Estimated by a model fitted to DFT

Task: estimate the surrogate r2SCAN+rVV10 result for I4/mmm TiAl3(001) on Pm-3m LaAlO3(100) (remark: this method failed a lab check: work of separation).
Answer: work of separation W_sep 2.19 J/m^2

Q: What does surrogate r2SCAN+rVV10 give for the Pcca BiGaO₃(010)/P6₃mc ZnO(10-10) interface?
A: The work of separation W_sep is 0.69 J/m^2.